Surrogate-model predictions

Within ML-estimated r2SCAN+rVV10, the K(100)/LaNi₂(100) interface is found to have a work of separation of 0.74 J m-2.

Within ML-estimated r2SCAN+rVV10, Fe(110) on Nb2C(01−11) (anti-CdI2 structure) (remark: this method has passed no lab check, and failed one on pairs that react) is found to have a work of separation of 4.18 J m-2.

the HfB₂(101̄1)/TiPtSn(110) interface was studied in ML-estimated r2SCAN+rVV10 (remark: this method failed a lab check: work of separation), where its work of separation equals 3.24 J m-2.

Within ML-estimated r2SCAN+rVV10, Cmcm ZrGe2(001) on P63/mmc V2GaC(0001) is found to have a work of separation of 3.94 J m-2.